Estimated by a model fitted to DFT

Task: estimate the surrogate HSE06 result for the nearest-neighbour configuration of an interstitial Fe atom and the C-on-Si substitution in 4H-SiC (remark: shallow levels aren't counted).
Answer: transition level for +1/0 relative to the VBM 2.39 eV

Q: What does estimated HSE06 give for the Cu_i-Li_i pair in monoclinic HfO2 (remark: shallow levels aren't counted)?
A: The energy of the +2/0 transition below the conduction band bottom is 1.17 eV.

Task: estimate the ML-estimated r2SCAN result for Ga hopping via vacancies in NiSi2 (space group Fm-3m) (fluorite-type, on Ni's site, paired with a vacancy of Ni).
Answer: long-range migration barrier 3.46 eV

Q: What does surrogate HSE06 give for a vacant Ge site and an empty Ge lattice site side by side in α-quartz GeO2 (remark: shallow levels aren't counted)?
A: The thermodynamic 0/-1 level above the valence band is 3.47 eV.

Q: What does ML-predicted r2SCAN give for interstitially diffusing Cu in the +2 charge state in Al2O3 (θ-phase)?
A: The migration barrier is 0.35 eV.

Q: What does ML-HSE06 give for the Mg-on-Si substitution next to an interstitial C atom in silicon (remark: shallow levels aren't counted)?
A: The location of ε(+1/0) above the valence band edge is 0.31 eV.

Task: estimate the estimated HSE06 result for S in place of one O atom next to Te on the O site in bixbyite In2O3 (space group Ia-3).
Answer: binding energy (positive if they attract) (S_O(0) + Te_O(0) → S_O–Te_O(0)) 0.36 eV

Task: estimate the ML-estimated HSE06 result for a single O interstitial with substitutional N on the O site as its nearest neighbour in monoclinic ZrO2 (space group P21/c) (remark: shallow levels aren't counted).
Answer: energy of the -1/-3 transition below the conduction band bottom 2.32 eV

Q: What does ML-HSE06 give for the Sc_B-Y_B pair in cubic BN (remark: shallow levels aren't counted)?
A: The location of ε(+1/0) above the valence band edge is 0.8 eV.

Q: What does estimated HSE06 give for the Hf_In-V_In pair in In0.5Ga0.5As, with In and Ga in alternate (001) planes (the real alloy is mostly random) (remark: shallow levels aren't counted)?
A: The energy of the 0/-1 transition above the valence band top is 0.18 eV.

Q: What does ML-HSE06 give for the nearest-neighbour pair of one Lu atom in place of a host In atom and S at a site normally held by O in crystalline InGaZnO4, with Ga and Zn ordered in rows?
A: The charge-neutral pair binding energy is -0.13 eV.

Task: estimate the ML-estimated HSE06 result for a complex of As on the Mo site and a vacant Mo site in bulk 2H-MoS2 (remark: shallow levels aren't counted).
Answer: energy of the -1/-2 transition above the valence band top 0.88 eV

Q: What does surrogate HSE06 give for a complex of a single P atom replacing C and the Fe-on-C substitution at nearest-neighbour separation in C (space group Fd-3m)?
A: The binding energy of the neutral pair is 2.05 eV.

Task: estimate the ML-predicted HSE06 result for a single Nb atom replacing Zn and Ga on the Zn sublattice side by side in ZnTe (space group F-43m).
Answer: binding energy (positive if they attract) (Ga_Zn(+1) + Nb_Zn(-1) → Ga_Zn–Nb_Zn(0)) 0.44 eV

Q: What does ML-estimated HSE06 give for Mg on Al's site next to interstitial Mn in wurtzite AlN (remark: shallow levels aren't counted)?
A: The +1/0 charge-state transition energy above the VBM is 2.67 eV.

Q: What does ML-predicted HSE06 give for a complex of Hf on the Si site and Sn on the Si site in β-Si3N4?
A: The Fermi-level-dependent binding energy at mid-gap is -0.1 eV.

Q: What does surrogate HSE06 give for interstitial Zr atoms, q = +4 in LiTaO3 (rhombohedral)?
A: The diffusion barrier is 3.52 eV.

Q: What does ML-predicted HSE06 give for a complex of Be substituting for Al and N at an As site in zinc-blende AlAs?
A: The charge-conserving binding energy for Be_Al(-1) + N_As(0) → Be_Al–N_As(-1) is 0.05 eV.

Q: What does estimated HSE06 give for Se at a S site paired with interstitial N in bulk 2H-WS2 (remark: shallow levels aren't counted)?
A: The position of the 0/-1 level above the VBM is 0.91 eV.

Q: What does ML-HSE06 give for Ag on Zr's site next to F on O's site in HfZrO4 (space group Pc) (an ordered alloy) (remark: shallow levels aren't counted)?
A: The transition level above valence band (0/-1) is 1.4 eV.

Q: What does estimated HSE06 give for the Pt interstitial with charge +2 in Si2N2O (orthorhombic)?
A: The migration barrier is 0.95 eV.

Task: estimate the ML-estimated HSE06 result for substitutional Ru on the Ge sublattice paired with an extra, interstitial O atom in diamond-cubic Ge (remark: shallow levels aren't counted).
Answer: energy of the +2/+1 transition below the conduction band bottom 0.53 eV

Task: estimate the estimated HSE06 result for Sn on Ga's site next to interstitial Be in zinc-blende GaAs (space group F-43m).
Answer: complex binding energy for total charge +3 -0.73 eV

Task: estimate the ML-estimated HSE06 result for a single C atom replacing O immediately neighbouring Al occupying one Sc site in C-type Sc2O3.
Answer: reaction energy gain for Al_Sc(0) + C_O(-1) → Al_Sc–C_O(-1) 0.59 eV